Surrogate-model predictions

| compound | case | functional | remark | +2/0 level relative to the VBM [eV] |
|---|---|---|---|---|
| monoclinic HfO2 | vacant Hf site and Se on the O sublattice side by side | ML-HSE06 | shallow levels aren't counted | 2.42 |